Approximate values from a learned model for known or invented materials (not first-principles results):

ML-HSE06+SOC gives a Sn0.0625Ge0.9375/Zn0.6875Mg0.3125S0.625Te0.375 heterostructure, coherently strained to (001)-oriented Si0.25Ge0.75 (remark: this method failed a lab check) a hole barrier from the first layer into the second of 1.31 eV.